ML-r²SCAN gives Ca2Cu3AgGa4 (P-4m2) a density of states at the Fermi level with spin-orbit coupling of 0.42 per eV per atom.

ML-r²SCAN gives Rh3Tl (Fm-3m) a density of states at the Fermi level with spin-orbit coupling of 1.2 per eV per atom.

ML-r²SCAN predicts that Ga3Sn5 (Cmmm) has a density of states at the Fermi level with spin-orbit coupling of 0.48 per eV per atom.

ML-r²SCAN gives Sr6IrPd2 (Pnnm) a density of states at the Fermi level with spin-orbit coupling of 0.48 per eV per atom.

ML-r²SCAN predicts that Mg3Be9Ag8Pd2 (C2/m) has a density of states at the Fermi level with spin-orbit coupling of 0.25 per eV per atom.

ML-r²SCAN predicts that YZr8NbCd2S4N2 (P4mm) has a density of states at the Fermi level with spin-orbit coupling of 0.41 per eV per atom.

ML-r²SCAN predicts that Mo4Ti3Al (P4/mmm) has a density of states at the Fermi level with spin-orbit coupling of 1.0 per eV per atom.

ML-r²SCAN predicts that LaNbIn6 (P4/mmm) has a density of states at the Fermi level with spin-orbit coupling of 0.41 per eV per atom.